Machine-learning estimates, not calculations

{"formula": "monoclinic HfO2", "sg": "P21/c", "case": "Be on Hf's site next to interstitial Li", "xc": "ML-HSE06", "pair binding energy at total charge +1 [eV]": 1.31}
{"formula": "4H-SiC", "case": "Te atom occupying a Si site beside an Al atom occupying a Si site", "xc": "estimated HSE06", "binding energy for E_F pinned at mid-gap [eV]": 0.89}